Estimates from a network trained on simulations for materials that may not exist:

(010)-oriented AgCd2AlSe4 surface (No. 31), from the bulk band edges by ML-DFT-HSE06 -> ionization potential 6.32 eV
(100)-oriented FePS surface (No. 14), from the bulk band edges by ML-DFT-r2SCAN -> ionization potential 5.60 eV
(101)-oriented Sn2MnO6 surface (No. 136), from the bulk band edges by ML-r2SCAN+U -> ionization potential 7.50 eV
(02-3)-oriented Sr2Cu(SeO3)3 surface (No. 2), from the bulk band edges by ML-DFT-HSE06 -> ionization potential 7.19 eV
(100)-oriented K3BS3 surface (No. 14), from the bulk band edges by ML-DFT-HSE06 -> ionization potential 4.26 eV
(001)-oriented BaTe2O6 surface (No. 70), from the bulk band edges by ML-DFT-r2SCAN -> ionization potential 5.40 eV
Ag2ZnGeS4 (I-4), (100) surface, from the bulk band edges by ML-DFT-r2SCAN -> ionization potential 6.57 eV
(102)-oriented NdBi2O4Br surface (No. 123), from the bulk band edges by ML-DFT-r2SCAN (remark: 4f levels left out) -> ionization potential 5.87 eV
(1-10)-oriented Cs2Ba4TaCu4F21 surface (No. 1), from the bulk band edges by ML-DFT-r2SCAN -> ionization potential 4.13 eV
(001)-oriented MgAgSeF surface (No. 129), from the bulk band edges by ML-DFT-r2SCAN -> ionization potential 5.25 eV
(11-1)-oriented ZrTi2O6 surface (No. 12), from the bulk band edges by ML-DFT-HSE06 -> ionization potential 8.38 eV
(110)-oriented CsLi2BaCl5 surface (No. 123), from the bulk band edges by ML-DFT-HSE06 -> ionization potential 7.48 eV
(20-1)-oriented Li2PtS3 surface (No. 12), from the bulk band edges by ML-DFT-r2SCAN -> ionization potential 5.11 eV
(100)-oriented ordered SiSe1.5S0.5 surface (No. 8), from the bulk band edges by ML-DFT-HSE06 -> ionization potential 6.33 eV
(210)-oriented FeC4N6 surface (No. 215), from the bulk band edges by ML-DFT-HSE06 -> ionization potential 7.47 eV
(001)-oriented Bi(SeO3)H surface (No. 11), from the bulk band edges by ML-DFT-HSE06 -> ionization potential 6.34 eV
LaOCl (lanthanum oxychloride) (No. 166), (0001) surface plane, from the bulk band edges by ML-DFT-HSE06 -> ionization potential 8.16 eV
(11-1)-oriented Sm3CuO6 surface (No. 10), from the bulk band edges by ML-DFT-r2SCAN (remark: 4f levels left out) -> ionization potential 6.04 eV
CaScO(AsO3) (P21212), (010) surface, from the bulk band edges by ML-DFT-HSE06 -> ionization potential 6.38 eV
(010)-oriented Cd(H2AsO3)2·H2O surface (No. 2), from the bulk band edges by ML-r2SCAN+rVV10 -> ionization potential 7.35 eV
(012)-oriented MnGe7V8O32 surface (No. 42), from the bulk band edges by ML-DFT-HSE06 -> ionization potential 7.45 eV
CaB2O4 (calcium metaborate) (No. 14), (102) surface plane, from the bulk band edges by ML-DFT-r2SCAN -> ionization potential 6.82 eV
ZnLa2OsO6 (P21/c), (110) surface, from the bulk band edges by ML-DFT-r2SCAN -> ionization potential 3.79 eV
(11-22)-oriented Sc3BSe6 surface (No. 187), from the bulk band edges by ML-DFT-HSE06 -> ionization potential 6.01 eV